Rough figures, taken from calculations and perturbed at random

Compound & Space group & Case & Functional & Remark & Result \\
\hline
C & Fd-3m & sulfur–sulfur defect pair (SC–SC) & approximate DFT-HSE06 & - & binding energy (positive means attraction) for (S(C)-S(C))′ from S(C)′ + S(C)× 3.14 eV \\
baddeleyite (ZrO2) & - & vacancy–aluminum defect pair (VO–AlZr) & approximate DFT-HSE06 & - & binding energy (positive means attraction) for (Al(Zr)-v(O))× from Al(Zr)′ + v(O)• 0.68 eV \\
β-Ga2O3 & - & titanium–beryllium defect pair (TiGa–BeGa) & approximate DFT-HSE06 & - & binding energy (positive means attraction) for neutral pair from neutral constituents 2.9 eV \\
diamond-cubic Ge & - & tin–silicon defect pair (SnGe–SiGe) & approximate DFT-HSE06 & - & binding energy (positive means attraction) for neutral pair from neutral constituents -0.47 eV \\
2H-AlN & - & silicon–sulfur defect pair (SiAl–SN) & approximate DFT-HSE06 & - & binding energy (positive means attraction) for (S(N)-Si(Al))• from S(N)× + Si(Al)• 0.08 eV \\
hexagonal La2O3 & P-3m1 & Hf on La's site next to Zr on La's site & approximate DFT-HSE06 & a level of Hf_La(0) may be missing; a level of Zr_La(0) may be missing & binding energy (positive means attraction) for neutral pair from neutral constituents 1.06 eV \\
diamond cubic Si & Fd-3m & Bi on Si's site next to C on Si's site & approximate DFT-HSE06 & - & binding energy (positive means attraction) for (Bi(Si)-C(Si))× from Bi(Si)× + C(Si)× 0.46 eV \\
rhombohedral LaAlO3 & - & hydrogen–hydrogen defect pair (H(i)–H(i)) & approximate DFT-HSE06 & - & binding energy (positive means attraction) for (H(i)-H(i))× from H(i)′ + H(i)• 2.18 eV \\
monoclinic HfO2 & - & titanium–barium defect pair (TiHf–BaHf) & approximate DFT-HSE06 & the host may rearrange around Ba_Hf–Ti_Hf(0); the host may rearrange around Ba_Hf(0) & binding energy (positive means attraction) for (Ba(Hf)-Ti(Hf))× from Ba(Hf)× + Ti(Hf)× 1.02 eV \\
2H-MoS2 & P63/mmc & Cl on S's site next to a vacancy of S & approximate DFT-HSE06 & Cl_S–v_S(+1) has its parts in two layers & binding energy (positive means attraction) for EF at the VBM -0.13 eV \\
fluorite CaF2 & - & yttrium–sodium defect pair (YCa–NaCa) & approximate DFT-HSE06 & - & binding energy (positive means attraction) for (Na(Ca)-Y(Ca))× from Na(Ca)′ + Y(Ca)• 0.54 eV \\
ordered Hf0.5Zr0.5O2 & Pc & yttrium–carbon defect pair (YZr–CO), long-range-ordered alloy & approximate DFT-HSE06 & - & binding energy (positive means attraction) for (C(O)-Y(Zr))′ from C(O)× + Y(Zr)′ -0.17 eV \\
beta-Si3N4 & P63/m & Al on Si's site next to C on Si's site & approximate DFT-HSE06 & the host may rearrange around Al_Si–C_Si(+1) & binding energy (positive means attraction) for (Al(Si)-C(Si))• from Al(Si)× + C(Si)• 0.14 eV \\
cubic BN & - & hydrogen–beryllium defect pair (H(i)–Be(B)) & approximate DFT-HSE06 & - & binding energy (positive means attraction) for (Be(B)-H(i))′′ from Be(B)′ + H(i)′ -0.31 eV \\
4H-SiC & - & nitrogen–arsenic defect pair (NC–AsSi) & approximate DFT-HSE06 & - & binding energy (positive means attraction) for neutral pair from neutral constituents 1.61 eV \\
sapphire (Al2O3) & - & germanium–chlorine defect pair (GeAl–ClO) & approximate DFT-HSE06 & - & binding energy (positive means attraction) for neutral pair from neutral constituents 4.23 eV \\
zinc-blende InP & F-43m & S on P's site next to a vacancy of In & approximate DFT-HSE06 & S_P–v_In can rearrange into a lower defect; v_In can rearrange into a lower defect & binding energy (positive means attraction) for EF at the CBM 1.34 eV \\
hexagonal GaN & - & vacancy–manganese defect pair (VN–MnGa) & approximate DFT-HSE06 & - & binding energy (positive means attraction) for (Mn(Ga)-v(N))• from Mn(Ga)× + v(N)• 0.66 eV \\
α-quartz SiO2 & - & carbon–arsenic defect pair (CSi–AsSi) & approximate DFT-HSE06 & the host may rearrange around As_Si–C_Si(-1) & binding energy (positive means attraction) for (As(Si)-C(Si))′ from As(Si)′ + C(Si)× 1.55 eV \\
ZrSiO4 & I41/amd & F on O's site next to a vacancy of Si & approximate DFT-HSE06 & F_O–v_Si can rearrange into a lower defect; the host may rearrange around v_Si(-1); v_Si can rearrange into a lower defect & binding energy (positive means attraction) for (F(O)-v(Si))× from F(O)• + v(Si)′ 2.39 eV \\
wurtzite ZnO & P63mc & Ga on Zn's site next to interstitial H & approximate DFT-HSE06 & - & binding energy (positive means attraction) for neutral pair from neutral constituents -0.44 eV \\
bixbyite In2O3 & Ia-3 & hafnium–germanium defect pair (HfIn–GeIn) & approximate DFT-HSE06 & - & binding energy (positive means attraction) for EF at the CBM -0.26 eV \\